Surrogate-model predictions

{"formula": "4H-SiC", "case": "complex of substitutional Ga on the Si sublattice and Zn at a C site", "xc": "ML-HSE06", "remark": "shallow levels aren't counted", "thermodynamic 0/-1 level above the valence band [eV]": 1.37}
{"formula": "SiO2", "sg": "P3221", "case": "Cu_int in the 0 charge state, α-quartz", "xc": "ML-r2SCAN", "diffusion barrier [eV]": 0.14}
{"formula": "zinc-blende InP", "case": "substitutional Ti on the In site immediately neighbouring the Na interstitial", "xc": "surrogate HSE06", "fixed-charge binding energy for Ti_In(0) + Na_i(+1) → Ti_In–Na_i(+1) [eV]": 0.06}
{"formula": "HfZrO4", "sg": "Pc", "case": "La on Zr's site next to P on Zr's site, an ordered alloy", "xc": "ML-HSE06", "binding energy with the Fermi level at the host's own trapped hole's level [eV]": 0.29}
{"formula": "HfO2", "sg": "P21/c", "case": "N migration by the interstitial mechanism, monoclinic, charge -3", "xc": "ML-r2SCAN", "rate-limiting migration barrier [eV]": 2.32}
{"formula": "silicon", "case": "Al substituting for Si next to interstitial Mn", "xc": "ML-estimated HSE06", "binding energy (positive if they attract) (Fermi level at the valence band's top) [eV]": 1.2}
{"formula": "θ-Al2O3", "sg": "C2/m", "case": "interstitial O next to interstitial O", "xc": "ML-HSE06", "remark": "shallow levels aren't counted", "transition level above valence band (0/-2) [eV]": 3.31}
{"formula": "zinc-blende BAs", "case": "-1 state of Ta in interstitial configuration", "xc": "ML-estimated r2SCAN", "diffusion barrier [eV]": 2.67}
{"formula": "TiSi2", "sg": "Fddd", "case": "vacancy-mediated W_Si (V_Si partner), C54", "xc": "ML-predicted r2SCAN", "migration barrier [eV]": 1.74}
{"formula": "C-type Y2O3", "case": "S occupying one O site as a nearest neighbour of one S atom in place of a host O atom", "xc": "ML-estimated HSE06", "remark": "shallow levels aren't counted", "charge transition level (0/-1) below the conduction band minimum [eV]": 0.2}
{"formula": "cuprite (Cu2O)", "case": "O vacancy paired with the P-on-Cu substitution at nearest-neighbour distance", "xc": "surrogate HSE06", "binding energy associated with P_Cu(+2) + v_O(0) → P_Cu–v_O(+2) [eV]": 0.16}
{"formula": "rutile TiO2", "sg": "P42/mnm", "case": "potassium at a titanium site beside boron on the titanium site", "xc": "ML-estimated HSE06", "reaction energy gain for B_Ti(-1) + K_Ti(0) → B_Ti–K_Ti(-1) [eV]": 1.41}
{"formula": "monoclinic ZrO2", "case": "interstitial C and O at an interstitial site on neighbouring sites", "xc": "ML-estimated HSE06", "remark": "shallow levels aren't counted", "thermodynamic charge transition level (+2/0) from the valence band [eV]": 3.27}
{"formula": "crystalline InGaZnO4, with Ga and Zn ordered in rows", "case": "substitutional W on the Ga site in the first coordination shell of a single Ag atom replacing Zn", "xc": "ML-HSE06", "E_B (neutral) [eV]": 2.48}
{"formula": "zinc-blende GaP", "case": "Cu on the Ga sublattice directly beside Si on the Ga sublattice", "xc": "ML-predicted HSE06", "binding energy (Fermi level at mid-gap) [eV]": 0.73}
{"formula": "cubic Sc2O3", "case": "interstitial Co directly beside an extra N atom between lattice sites", "xc": "ML-HSE06", "charge-conserving binding energy for Co_i(+1) + N_i(-1) → Co_i–N_i(0) [eV]": 0.97}
{"formula": "β-Si3N4", "case": "complex of a Cd_Si substitution and yttrium in place of one silicon atom", "xc": "ML-predicted HSE06", "neutral-state association energy [eV]": 0.69}
{"formula": "wurtzite AlN", "case": "Cl_N-V_N pair in charge state -1", "xc": "estimated r2SCAN", "rate-limiting migration barrier [eV]": 5.02}
{"formula": "zircon-type HfSiO4", "case": "Y_Hf substitution beside an iron atom occupying a silicon site", "xc": "ML-HSE06", "binding energy (positive if they attract) (Fe_Si(-1) + Y_Hf(-1) → Fe_Si–Y_Hf(-2)) [eV]": -0.28}
{"formula": "molybdenite (MoS2)", "sg": "P63/mmc", "case": "Ta at a site normally held by Mo directly beside Ta substituting for Mo", "xc": "ML-HSE06", "remark": "shallow levels aren't counted", "thermodynamic charge transition level (-1/-2) from the valence band [eV]": 0.36}
{"formula": "La2O3", "case": "Br_i in charge state +1, hexagonal", "xc": "ML-predicted r2SCAN", "energy barrier for diffusion (excluding formation) [eV]": 1.12}
{"formula": "cubic BN", "case": "complex of Sb substituting for B and a V_N vacancy", "xc": "surrogate HSE06", "remark": "shallow levels aren't counted", "transition level above valence band (+1/0) [eV]": 3.66}
{"formula": "wurtzite GaN", "case": "scandium replacing a gallium atom next to interstitial nitrogen", "xc": "ML-estimated HSE06", "binding energy of the pair in charge state 0 [eV]": 0.52}
{"formula": "bixbyite In2O3", "case": "-2 state of interstitially diffusing C", "xc": "ML-predicted HSE06", "hopping barrier for long-range diffusion [eV]": 2.01}
{"formula": "β-Ga2O3", "case": "substitutional C on the O site adjacent to a single Fe atom replacing Ga", "xc": "ML-estimated HSE06", "complex binding energy for total charge +4 [eV]": -0.02}
{"formula": "zinc-blende CdTe", "sg": "F-43m", "case": "nearest-neighbor pair of interstitial O and Sn on the Cd site", "xc": "estimated HSE06", "remark": "shallow levels aren't counted", "(+2/0) level measured from the valence band maximum [eV]": 0.89}
{"formula": "wurtzite ZnO", "sg": "P63mc", "case": "Sn at a site normally held by Zn paired with Te occupying one O site at nearest-neighbour distance", "xc": "ML-HSE06", "equilibrium binding energy at the conduction band's bottom [eV]": 0.1}
{"formula": "ZrSiO4", "sg": "I41/amd", "case": "1NN complex of Li occupying one Zr site with the W-on-Zr substitution", "xc": "ML-estimated HSE06", "binding energy (positive if they attract) (Li_Zr(-1) + W_Zr(+2) → Li_Zr–W_Zr(+1)) [eV]": 0.81}
{"formula": "C", "sg": "Fd-3m", "case": "Ni_i defect and an extra N atom between lattice sites on neighbouring sites", "xc": "ML-HSE06", "binding energy when E_F lies at mid-gap [eV]": 2.44}
{"formula": "SrTiO3", "sg": "I4/mcm", "case": "P atom at an interstitial site in the +1 charge state, tetragonal", "xc": "estimated r2SCAN", "migration barrier [eV]": 1.29}
{"formula": "WS2", "sg": "P63/mmc", "case": "+1 state of interstitial Mo, bulk 2H", "xc": "ML-r2SCAN", "energy barrier for diffusion (excluding formation) [eV]": 1.17}
{"formula": "SiGe, ordered as zinc blende (the real alloy is random)", "case": "B on Ge's site next to interstitial Fe", "xc": "ML-estimated HSE06", "binding energy (positive if they attract) (Fermi level at the valence band's top) [eV]": 0.52}